Estimated by a model fitted to DFT

Formula & Case & Functional & Remark & Transition level above valence band (-1/-3) [eV] \\
\hline
sapphire (Al$_2$O$_3$) & pair made of fluorine incorporated on the oxygen sublattice and arsenic incorporated on the aluminum sublattice & ML-HSE06 & shallow levels aren't counted & 7.22 \\